formula, symmetry, system, functional, remark, result
cubic TiAs2O7, #205, -, ML-HSE06 hybrid DFT, -, estimated Eg 4.59 eV
monolayer Bi2Se3 on a TaS2 electrode, -, -, ML-r2SCAN+rVV10, -, unrelaxed W_sep 0.27 J m⁻²
Au(111) on a CaO(110) substrate, -, -, ML-r2SCAN+rVV10 with HSE06 band edges, -, electron barrier height 2.85 eV
junction between β-Ga2O3 and β-In0.5Al0.5GaO3 grown on β-Al1.25In0.25Ga0.5O3(−201), -, -, an ML model of a dielectric-dependent hybrid with spin–orbit coupling, this method failed a lab check, ΔEv (first layer relative to the second layer) -0.46 eV
tetragonal bismuth niobium oxide (BiNbO4), #141, -, ML-r2SCAN meta-GGA, -, G-modulus 30.9 GPa
monoclinic cesium yttrium scandium selenide (Cs3Y2ScSe6), #12, (131) facet, ML-r2SCAN meta-GGA, -, E_surf 0.31 J m⁻²
tetragonal Ga2SbAs, #115, "S incorporated on the As sublattice (SAs), at the chemical potential limit most favorable to the defect", ML-r2SCAN+rVV10 with HSE06 band edges, further charges may be stable, energy of defect formation with the Fermi level at the gap centre 1.05 eV
(001) tetragonal Sr-Ir-Be compound SrIrBe surface, #129, -, ML-r2SCAN meta-GGA, -, r2SCAN-calculated adsorption energy E_ads for NH3 -0.65 eV
"a-ZrO2-SiO2-WO3 (28 mol% SiO2 and 22 mol% WO3, balance ZrO2)", -, -, ML-r2SCAN+rVV10, a learned potential made the glass, Young's modulus E 75 GPa
rhombohedral Ti2SiO, #166, -, ML-r2SCAN meta-GGA, -, G-modulus 76 GPa
orthorhombic barium titanium sulfide (Ba2TiS4), #62, interstitial H atom (H_i), ML-DD-RSH-CAM, further charges may be stable, E(1+/0) - E_VBM 2.27 eV
SrHBr(001)/Ge3N4(10-10) heterostructure, -, -, ML-r2SCAN+rVV10 with HSE06 band edges, -, ΔEv (film relative to the substrate) -0.79 eV
hexagonal Sc-Cd compound ScCd3, #194, -, ML-r2SCAN meta-GGA, -, G-modulus 25.4 GPa
rhombohedral Zr5As2Te4, #166, -, ML-r2SCAN+D4, -, G-modulus 31.3 GPa
CaPd4Pt2, I4/mmm, (101) surface, ML-r2SCAN meta-GGA, -, electron work function 4.12 eV
tetragonal Gd6Si3Te2S3, #115, -, ML-r2SCAN+rVV10, -, estimated Eg 0.00 eV